Rough figures, taken from calculations and perturbed at random

monoclinic HfO2, Ca_Hf-Li_i complex by approximate HSE06 (remark: the host may rearrange around Ca_Hf(0)) => binding energy of the neutral pair 4.67 eV